Output of a DFT surrogate for known or invented materials (not calculations):

A neutral O-site vacancy in Sr2Bi2Ti2OF2 (I4/mmm) (O-rich) was studied in ML-DFT-r2SCAN, where its formation energy equals 6.17 eV. Within ML-r²SCAN+rVV10, a neutral Ga-site vacancy in Sc3GaSb4 (P-43m) (Ga-rich) is found to have a formation energy of 1.80 eV. A neutral As-site vacancy in BaCuBiAs (P4/nmm) (As-rich) was studied in ML-r²SCAN+rVV10, where its formation energy equals 1.41 eV. A neutral N vacancy in Ca9Sn3N2 (P-3m1) (N-rich) was studied in ML-DFT-r2SCAN, where its formation energy equals 3.10 eV. Within ML-DFT-r2SCAN, a neutral Pt-site vacancy in ZrPt2 (P6_3/mmc) (Pt-rich) is found to have a formation energy of 1.74 eV. A neutral Ti-site vacancy in RaTm6Ti7O24 (P2_1/m) (Ti-rich) was studied in ML-DFT-r2SCAN, where its formation energy equals 13.43 eV. A neutral C-site vacancy in AcPbC2 (P-43m) (C-rich) was studied in ML-DFT-r2SCAN, where its formation energy equals 0.10 eV. A neutral N-site vacancy in ScZrN2 (R-3m) (N-rich) was studied in ML-DFT-r2SCAN, where its formation energy equals 4.23 eV. A neutral O vacancy in PdCaTeO6 (P-31c) (O-rich) was studied in ML-DFT-r2SCAN, where its formation energy equals 2.58 eV. A neutral Cu-site vacancy in Cu2ZnGeTeSe3 (Cm) (Cu-rich) was studied in ML-r²SCAN+rVV10, where its formation energy equals 0.11 eV. A neutral C-site vacancy in La3SnC (Pm-3m) (C-rich) was studied in ML-DFT-r2SCAN, where its formation energy equals 0.78 eV. A neutral Si-site vacancy in ScMn6Si6 (P6/mmm) (Si-rich) was studied in ML-DFT-r2SCAN, where its formation energy equals 2.73 eV.